Predictions of a model fitted to DFT for known or invented materials (not calculations).

ML-r2SCAN+rVV10 with HSE06 band edges predicts that the C_As defect in luzonite-type Ga3InAs4 (remark: further charges may be stable) has a (0/1-) CTL below the CBM of 0.97 eV. ML-DFT-r2SCAN predicts that Co4V4Si7 [No. 139] has a lowest energy among non-FM spin configurations, referenced to FM of -4 meV per magnetic atom. ML-r2SCAN+rVV10 shifted to the HSE06 gap gives K3ZnHg3N2Cl3F8 [P1] an optical anisotropy Δn in the long-wavelength limit of 0.31. ML-DFT-r2SCAN gives Mo2Fe2GaNb4Ti [No. 12] a λ_dip (reflectance) of 447 nm. ML-r2SCAN+rVV10 gives DyTb6Te8 [No. 225] a Fermi velocity vF (rms) of 7.11 ×10⁵ m/s. ML-DFT-r2SCAN predicts that Ru2GaZr [No. 123] has a ΔHf (incl. SOC) of -0.61 eV/atom. ML-DFT-r2SCAN predicts that Ir2Mg2Sb [No. 127] has an ε2 at 2 eV excluding the intraband (Drude) term of 18.5. ML-r2SCAN+rVV10 gives Ba2CoN [P4/mmm] a Pugh's ratio B/G of 2.13. ML-DFT-r2SCAN gives Fe2In5EuPr2 [No. 160] a smallest principal Drude plasma energy ħω_p of 1.74 eV. ML-DFT-r2SCAN gives Ga7BeGd3Ce6O14 [No. 1] a Pugh's ratio B/G of 1.93. ML-DFT-r2SCAN gives Ca2CrTc2O12 [C2/c] a largest gap in the vibrational density of states (VDOS) of 350 cm^-1. ML-DFT-r2SCAN gives Ga3GeO6 [Ia-3] a mass density of 5.98 g/cm³. ML-DFT-r2SCAN gives Tc3Cr2Nb4 [No. 164] a largest local moment of 1.85 μ_B. ML-r2SCAN+U predicts that Fe5Zn3Sm2N3O18 [No. 156] (remark: 4f levels left out) has a predicted smallest direct band-gap energy Eg,dir of 1.07 eV. ML-DFT-r2SCAN gives HfTiRh6 [P4/mmm] an ε2 at 1.25 eV excluding the intraband (Drude) term of 50.8. ML-DFT-r2SCAN gives Cs6Rb2InGa3As8 [P21/c] a non-SOC r2SCAN band gap of 1.55 eV.